Machine-learning estimates, not calculations

Zr (10-11) (P63/mmc)/LaH2 (110) (Fm-3m) junction by estimated r2SCAN+rVV10 → work of separation 1.8 J/m²
P42/mnm TiO2(100) on Fm-3m CrN(100) by estimated r2SCAN+rVV10 → work of separation 1.7 J/m²
Bi (0001) on a V-ended cubic perovskite-type SrVO3 (001) substrate by estimated r2SCAN+rVV10 (remark: this method has passed no lab check, and failed one on pairs that react) → work of separation 0.6 J/m²
I-4 Ni3P(100) on P63/mcm Y5Si3(10-10) by estimated r2SCAN+rVV10 → work of separation 3.7 J/m²
Hf5Si3 (10-10) (P63/mcm)/ScGe2 (021) (Cmcm) junction by estimated r2SCAN+rVV10 → work of separation 3.3 J/m²
4H SiC (11-20)/MgTi2O5 (110) (Cmcm) junction by estimated r2SCAN+rVV10 → work of separation 2.3 J/m²
Fm-3m ThN(100) on Im-3m Na(100) by estimated r2SCAN+rVV10 → work of separation 0.5 J/m²
Im-3m Li(110) on P6/mmm CoSn(0001) by estimated r2SCAN+rVV10 → work of separation 2 J/m²
V (110) on a TaN (10−11) (ε-TaN type) substrate by estimated r2SCAN+rVV10 (remark: this method has passed no lab check, and failed one on pairs that react) → work of separation 4.6 J/m²
Pnma SrSnO3(001) on Pnma GdScO3(001) by estimated r2SCAN+rVV10 → work of separation 3.4 J/m²
ZrB12 (111) (Fm-3m)/V2AlC (0001) (P63/mmc) junction by estimated r2SCAN+rVV10 → work of separation 7.9 J/m²
LaRu2 (100) (Fd-3m)/Ti2AlC (0001) (P63/mmc) junction by estimated r2SCAN+rVV10 → work of separation 4 J/m²
R-3m Bi4Se3(0001) on F-43m ZnTe(111)B by estimated r2SCAN+rVV10 (remark: this method failed a lab check: work of separation) → work of separation 0.4 J/m²
WC (10-10) (P-6m2)/YbSi2 (11-21) (P6/mmm) junction by estimated r2SCAN+rVV10 → work of separation 3 J/m²
Mg3NF3 (100) (Pm-3m)/YF3 (010) (Pnma) junction by estimated r2SCAN+rVV10 → work of separation 0.6 J/m²
MoO2 (001) (P42/mnm)/Mo2C (111) (Pbcn) junction by estimated r2SCAN+rVV10 → work of separation 3.1 J/m²